Surrogate-model predictions

Calculations on the PdCoO2 (01-15)/Ag2F (10-10) interface with surrogate r²SCAN+rVV10 yield an interface separation energy of 1.65 J/m2.
Calculations on an Al3Sc (111)/RuB2 (110) stack with surrogate r²SCAN+rVV10 (remark: this method has passed no lab check, and failed one on pairs that react) yield a work of interfacial separation per unit area of 3.29 J/m2.
With surrogate r²SCAN+rVV10, we obtain for the Y3Ge5 (011)/SrTiO3 (100) interface (remark: this method failed a lab check: work of separation) an interface separation energy of 1.91 J/m2.
With surrogate r²SCAN+rVV10, we obtain for the PbS (100)/RbTmO2 (0001) interface an interface separation energy of 0.28 J/m2.
With surrogate r²SCAN+rVV10, we obtain for Fm-3m K2SnCl6(110) on R-3c AlF3(11-20) an interface separation energy of 0.62 J/m2.
Calculations on the Ni3Sn4 (100)/CaWO4 (101) interface with surrogate r²SCAN+rVV10 (remark: this method failed a lab check: work of separation) yield an interface separation energy of 0.96 J/m2.
Calculations on Imm2 Cu2GeTe3(010) on Fm-3m NaBr(110) with surrogate r²SCAN+rVV10 (remark: this method failed a lab check: work of separation) yield an interface separation energy of 0.51 J/m2.
Calculations on the PtTe2 (0001)/V3Sn (111) interface with surrogate r²SCAN+rVV10 yield an interface separation energy of 2.43 J/m2.
Calculations on the Zr2InN (0001)/Pt2Ge (11-21) interface with surrogate r²SCAN+rVV10 yield an interface separation energy of 4.73 J/m2.
Calculations on the Ni3N (0001)/Pt2Te3 (0001) interface with surrogate r²SCAN+rVV10 yield an interface separation energy of 1.97 J/m2.
With surrogate r²SCAN+rVV10, we obtain for the BeO2H2 (101)/Mg3Sb2 (10-11) interface an interface separation energy of 0.62 J/m2.
Calculations on the In (101)/Ca (110) interface with surrogate r²SCAN+rVV10 yield an interface separation energy of 1.77 J/m2.
With surrogate r²SCAN+rVV10, we obtain for the CeO2 (110)/ilmenite-type CaSnO3 (01-12) interface an interface separation energy of 1.37 J/m2.
With surrogate r²SCAN+rVV10, we obtain for C2/m Pt3Si(11-1) on P-3m1 BaMg2Sb2(0001) (remark: this method failed a lab check: work of separation) an interface separation energy of 1.92 J/m2.
With surrogate r²SCAN+rVV10, we obtain for the SrPd2 (111)/Ba2PbO4 (110) interface (remark: this method failed a lab check: work of separation) an interface separation energy of 1.73 J/m2.
With surrogate r²SCAN+rVV10, we obtain for P6/mmm TiB2(10-11) on Fm-3m Al(110) an interface separation energy of 2.65 J/m2.
Calculations on the LaZn5 (11-21)/GaBO3 (10-11) interface with surrogate r²SCAN+rVV10 (remark: this method failed a lab check: work of separation) yield an interface separation energy of 1.59 J/m2.
Calculations on the HfB12 (100)/Ir3Si (001) interface with surrogate r²SCAN+rVV10 yield an interface separation energy of 5.52 J/m2.
Calculations on the V3Si (110)/BeO (11-20) interface with surrogate r²SCAN+rVV10 (remark: this method failed a lab check: work of separation) yield an interface separation energy of 1.84 J/m2.
Calculations on Fm-3m Na2O(111) on P63/mmc BN(0001) with surrogate r²SCAN+rVV10 yield an interface separation energy of 0.27 J/m2.
Calculations on the TiAl (101)/Mg3NF3 (100) interface with surrogate r²SCAN+rVV10 (remark: this method failed a lab check: work of separation) yield an interface separation energy of 1.03 J/m2.
Calculations on an Al (111)/ZrSi (111) stack with surrogate r²SCAN+rVV10 (remark: this method has passed no lab check, and failed one on pairs that react) yield a work of interfacial separation per unit area of 2.21 J/m2.
Calculations on the cubic ZrO2 (110)/SiO2 (110) (I-42d) interface with surrogate r²SCAN+rVV10 yield an interface separation energy of 2.36 J/m2.
Calculations on the rock-salt NbN (100)/Bi2MgO6 (100) interface with surrogate r²SCAN+rVV10 (remark: this method failed a lab check: work of separation) yield an interface separation energy of 4.49 J/m2.
With surrogate r²SCAN+rVV10, we obtain for the Se (10-10)/AlF3 (10-11) interface an interface separation energy of 0.2 J/m2.
Calculations on an Al3Sc (111)/Pt-terminated PtCoO2 (0001) stack with surrogate r²SCAN+rVV10 (remark: this method has passed no lab check, and failed one on pairs that react) yield a work of interfacial separation per unit area of 5.89 J/m2.
Calculations on the LuRh2 (111)/CaGe2O5 (010) interface with surrogate r²SCAN+rVV10 (remark: this method failed a lab check: work of separation) yield an interface separation energy of 1.81 J/m2.
With surrogate r²SCAN+rVV10, we obtain for the TbAs (100)/Hf (10-11) interface an interface separation energy of 2.5 J/m2.
With surrogate r²SCAN+rVV10, we obtain for Im-3m W(111) on Fm-3m ThO2(111) (remark: this method failed a lab check: work of separation) an interface separation energy of 1.56 J/m2.
Calculations on the AgAlSe2 (101)/Ba2ZnSb2 (110) interface with surrogate r²SCAN+rVV10 yield an interface separation energy of 0.68 J/m2.
With surrogate r²SCAN+rVV10, we obtain for the PrH2 (111)/TaP (001) interface an interface separation energy of 2.89 J/m2.
With surrogate r²SCAN+rVV10, we obtain for the Mo3Si (100)/TaSe3 (001) interface an interface separation energy of 2.28 J/m2.